Surrogate-model predictions

Q: What does ML-estimated r2SCAN+rVV10 give for Cd(0001) on YB-ended YB2(11−21) (aluminium diboride structure) (remark: this method has passed no lab check, and failed one on pairs that react)?
A: The work of separation is 1.48 J/m^2.

Task: estimate the ML-estimated r2SCAN+rVV10 result for a NiSb(0001)/Ag3AsS3(11-20) stack (remark: this method failed a lab check: work of separation).
Answer: work of separation 1.8 J/m^2

Task: estimate the ML-estimated r2SCAN+rVV10 result for a TaS3(10-1)/V(110) stack.
Answer: work of separation 3.15 J/m^2

Q: What does ML-estimated r2SCAN+rVV10 give for an Ac(111)/tetragonal BaTiO3(100) stack (remark: this method failed a lab check: work of separation)?
A: The work of separation is 2.34 J/m^2.

Q: What does ML-estimated r2SCAN+rVV10 give for Ni(111) on top of MgAl2O4(001) (spinel type) (remark: this method failed a lab check: a work of adhesion's change between two substrates)?
A: The work of separation is 1.12 J/m^2.

Q: What does ML-estimated r2SCAN+rVV10 give for a Co2Al9(101)/WB2(0001) stack?
A: The work of separation is 4.74 J/m^2.

Task: estimate the ML-estimated r2SCAN+rVV10 result for a TaSi2(0001)/Co2MnAl(111) stack.
Answer: work of separation 4.71 J/m^2

Q: What does ML-estimated r2SCAN+rVV10 give for a NiS(10-11)/CuAu3(111) stack?
A: The work of separation is 1.66 J/m^2.

Q: What does ML-estimated r2SCAN+rVV10 give for a SrSn(010)/TiSi2(001) [Cmcm] stack?
A: The work of separation is 1.01 J/m^2.

Task: estimate the ML-estimated r2SCAN+rVV10 result for Fm-3m LaS(100) on R-3m CuGaO2(01-12) (remark: this method failed a lab check: work of separation).
Answer: work of separation 1.1 J/m^2

Q: What does ML-estimated r2SCAN+rVV10 give for an YB12(111)/Pd13Te3(111) stack?
A: The work of separation is 3.43 J/m^2.

Task: estimate the ML-estimated r2SCAN+rVV10 result for a VNi3(001)/FeP2(101) stack (remark: this method failed a lab check: work of separation).
Answer: work of separation 4.8 J/m^2

Q: What does ML-estimated r2SCAN+rVV10 give for a Ni3Si(110)/YSe(100) stack?
A: The work of separation is 2.61 J/m^2.

Task: estimate the ML-estimated r2SCAN+rVV10 result for a V3Sb(110)/LaCuOSe(102) stack (remark: this method failed a lab check: work of separation).
Answer: work of separation 2.71 J/m^2

Q: What does ML-estimated r2SCAN+rVV10 give for Fm-3m La(100) on Pa-3 PdAs2(100)?
A: The work of separation is 2.78 J/m^2.

Task: estimate the ML-estimated r2SCAN+rVV10 result for a TaIr3(111)/Pd2Si(0001) stack.
Answer: work of separation 4.01 J/m^2

Task: estimate the ML-estimated r2SCAN+rVV10 result for an YH2(110)/K3As(10-10) stack (remark: this method failed a lab check: work of separation).
Answer: work of separation 0.88 J/m^2

Q: What does ML-estimated r2SCAN+rVV10 give for a Mg3P2O8(011)/trigonal GeO2(10-10) stack?
A: The work of separation is 1.59 J/m^2.

Q: What does ML-estimated r2SCAN+rVV10 give for an YMg(100)/ZrS(001) stack?
A: The work of separation is 1.54 J/m^2.

Q: What does ML-estimated r2SCAN+rVV10 give for a Nb4AlC3(0001)/CuAu(110) stack?
A: The work of separation is 4.17 J/m^2.

Task: estimate the ML-estimated r2SCAN+rVV10 result for R-3c GaF3(01-12) on P4/nmm SmSF(001).
Answer: work of separation 0.64 J/m^2

Task: estimate the ML-estimated r2SCAN+rVV10 result for a Pd3Sn(110)/Ni3N(0001) stack.
Answer: work of separation 3.39 J/m^2

Task: estimate the ML-estimated r2SCAN+rVV10 result for a Ti5Si3(10-10)/ScGe(111) stack.
Answer: work of separation 2.8 J/m^2

Task: estimate the ML-estimated r2SCAN+rVV10 result for an Ir(100)/KErS2(10-11) stack (remark: this method failed a lab check: work of separation).
Answer: work of separation 1.54 J/m^2

Task: estimate the ML-estimated r2SCAN+rVV10 result for a TbHg(100)/HoTe(100) stack.
Answer: work of separation 1.48 J/m^2

Task: estimate the ML-estimated r2SCAN+rVV10 result for an YB2(10-10)/MgF2(110) stack (remark: this method failed a lab check: work of separation).
Answer: work of separation 1.52 J/m^2

Q: What does ML-estimated r2SCAN+rVV10 give for Pm-3m TmIn3(100) on C2/m Sc2Si2O7(110) (remark: this method failed a lab check: work of separation)?
A: The work of separation is 1.06 J/m^2.

Task: estimate the ML-estimated r2SCAN+rVV10 result for a RuB2(001)/TaN(10-11) [P-6m2] stack.
Answer: work of separation 3.8 J/m^2

Task: estimate the ML-estimated r2SCAN+rVV10 result for a tetragonal YSi2(103)/Sr2TiO4(001) stack (remark: this method failed a lab check: work of separation).
Answer: work of separation 0.88 J/m^2

Q: What does ML-estimated r2SCAN+rVV10 give for a Ni2Ge(001)/Ca2Ge(001) stack (remark: this method failed a lab check: work of separation)?
A: The work of separation is 2.38 J/m^2.

Q: What does ML-estimated r2SCAN+rVV10 give for a LaNi2(110)/CuInSe2(101) stack (remark: this method failed a lab check: work of separation)?
A: The work of separation is 2.25 J/m^2.

Task: estimate the ML-estimated r2SCAN+rVV10 result for a Ta2C(01-11)/Pd(110) stack.
Answer: work of separation 4.42 J/m^2